Neural-network predictions for materials that may not exist:

amorphous Ta80Al11Nb9 oxide / ML-DFT-r2SCAN (remark: a learned potential made the glass) / static dielectric constant ε_0 17.2
TaGeOx glass (Ta:Ge = 65:35) / ML-DFT-r2SCAN (remark: a learned potential made the glass) / static dielectric constant ε_0 13.3